compound & space group & theory & electron band mass [m_e] \\
\hline
KAg(NO3)2 & #14 & ML-r2SCAN & 3.1 \\
C8H20At4N2P2Pb & #14 & ML-r2SCAN+rVV10 & 0.52 \\
PrAsO3 & #162 & ML-r2SCAN & 1.10 \\
C13H8Br3NO & #2 & ML-r2SCAN+rVV10 & 5.7 \\
Cs8Ga11Cl & #167 & ML-r2SCAN & 0.99 \\
MnFeIn2O6 & #187 & ML-r2SCAN+U & 2.47 \\
CsGeAt3 & R3m & ML-r2SCAN+rVV10 & 0.200 \\
Ba2MgGa4Sn3N8 & #8 & ML-r2SCAN & 0.61 \\
Li4CoIrO6 & #4 & ML-r2SCAN+U & 11.7 \\
Hf4In2Te2Se2S11 & Cc & ML-r2SCAN+rVV10 & 0.66 \\
Mg2Al2Se2S3 & #164 & ML-r2SCAN+rVV10 & 0.41 \\
Na2NpZnSi2O10 & #136 & ML-r2SCAN & 14.8 \\
Ba2MgSeO6 & #12 & ML-r2SCAN & 0.49 \\
ordered Hf0.25Ti0.75Te2S6 & #14 & ML-r2SCAN & 1.84 \\
MgMnF4 & C2/c & ML-r2SCAN+U & 0.54 \\
C28H16Br4N4 & #2 & ML-r2SCAN+rVV10 & 4.4 \\